Machine-learning estimates, not calculations

With ML-estimated r2SCAN, we obtain for interstitial Br diffusion in zinc-blende ZnS (singly positive) a migration barrier of 0.65 eV.
Calculations on interstitial Cl diffusion in bixbyite yttrium oxide (singly positive) with ML-estimated r2SCAN yield a migration barrier of 1.64 eV.
Calculations on V_{C}-mediated As_{C} diffusion in diamond-cubic carbon (doubly positive) with ML-estimated HSE06 yield a migration barrier of 9.11 eV.
With surrogate r2SCAN, we obtain for Ca migration by the vacancy mechanism in SiC (space group F-43m) (3C, on C's site, paired with a vacancy of C, charge -4) a migration barrier of 4.86 eV.
With estimated r2SCAN, we obtain for interstitial Ni diffusion in anatase titanium dioxide (net charge +4) a migration barrier of 1.13 eV.
Calculations on V_{Zr}-mediated Zn_{Zr} diffusion in monoclinic zirconia (net charge -6) with surrogate r2SCAN yield a migration barrier of 2.17 eV.
Calculations on interstitial Zr diffusion in wurtzite beryllium oxide (net charge 0) with ML-predicted HSE06 yield a migration barrier of 1.64 eV.
Calculations on interstitial La diffusion in zinc-blende aluminum arsenide (triply positive) with ML-estimated HSE06 yield a migration barrier of 1.6 eV.
Calculations on the Ag–vacancy pair moving on the N sublattice in rock salt titanium mononitride with estimated r2SCAN yield a migration barrier of 4.37 eV.
Calculations on V_{Si}-mediated Ta_{Si} diffusion in fluorite-type cobalt disilicide with ML-r2SCAN yield a migration barrier of 2.11 eV.
With ML-r2SCAN, we obtain for Zr migration by the interstitial mechanism in Si (space group Fd-3m) (diamond-cubic, charge +1) a migration barrier of 2.41 eV.
With ML-estimated HSE06, we obtain for Au migration by the interstitial mechanism in CaF2 (space group Fm-3m) (fluorite-type, charge -1) a migration barrier of 1.06 eV.